GaAlSb2 [I-42d], Cr on Al's site by ML-DD-RSH-CAM (remark: further charges may be stable) => (+/0) charge transition level above the VBM 0.0 eV
orthorhombic Ga₄CO₄ [Cmc2₁], carbon vacancy defect (VC) by ML-DD-RSH-CAM (remark: further charges may be stable) => (+/0) charge transition level above the VBM 3.1 eV
tetragonal Ti₃Ni₄Sb₄ [I4̄2m], titanium-on-nickel antisite (TiNi) by ML-r2SCAN+rVV10 with HSE06 band edges (remark: further charges may be stable) => (+/0) charge transition level above the VBM 0.5 eV
orthorhombic SrZn₂Si₂O₇ [Cmcm], nitrogen at the oxygen position (NO) by ML-DD-RSH-CAM (remark: further charges may be stable) => (+/0) charge transition level above the VBM 2.0 eV
cubic ordered ZnTe₀.₈₇₅Se₀.₁₂₅ [F4̄3m], aluminum at the zinc position (AlZn) by ML-r2SCAN+rVV10 with HSE06 band edges (remark: further charges may be stable) => (+/0) charge transition level above the VBM 2.0 eV
sillenite-type Bi₁₂SiO₂₀, bromine at the oxygen position (BrO) by ML-DD-RSH-CAM (remark: further charges may be stable) => (+/0) charge transition level above the VBM 4.0 eV
triclinic Sr₃Hf₄Si₃N₂O₂₂ [P1̄], hydrogen interstitial defect (Hᵢ) by ML-r2SCAN with HSE06 band edges (remark: further charges may be stable) => (+/0) charge transition level above the VBM 2.8 eV
InS [Pnnm], Cl on S's site by ML-r2SCAN with HSE06 band edges (remark: further charges may be stable) => (+/0) charge transition level above the VBM 2.1 eV
orthorhombic Ba₄MgSi₂N₆ [Fddd], carbon at the nitrogen position (CN) by ML-r2SCAN with HSE06 band edges (remark: further charges may be stable) => (+/0) charge transition level above the VBM 0.3 eV
monoclinic YNb₂O₅N [P2₁/c], bromine at the oxygen position (BrO) by ML-r2SCAN with HSE06 band edges (remark: further charges may be stable) => (+/0) charge transition level above the VBM 3.2 eV
triclinic NbO(AsO₄) [P1̄], oxygen vacancy defect (VO) by ML-HSE06 (remark: further charges may be stable) => (+/0) charge transition level above the VBM 3.4 eV
PbCl2-type CaF₂, hydrogen interstitial defect (Hᵢ) by ML-DD-RSH-CAM (remark: further charges may be stable) => (+/0) charge transition level above the VBM 8.2 eV
tetragonal Hf₃GeO₈ [I4̄2m], fluorine at the oxygen position (FO) by ML-r2SCAN with HSE06 band edges (remark: further charges may be stable) => (+/0) charge transition level above the VBM 5.1 eV
CsNiCl3-type CsCdBr₃, selenium at the bromine position (SeBr) by ML-r2SCAN+rVV10 with HSE06 band edges (remark: further charges may be stable) => (+/0) charge transition level above the VBM 1.4 eV
triclinic Ca₆LuRh(BO₃)₆ [P1̄], oxygen vacancy defect (VO) by ML-HSE06 (remark: further charges may be stable) => (+/0) charge transition level above the VBM 3.0 eV
monoclinic MgWO₄ [P2/c], fluorine at the oxygen position (FO) by ML-r2SCAN with HSE06 band edges (remark: further charges may be stable) => (+/0) charge transition level above the VBM 3.8 eV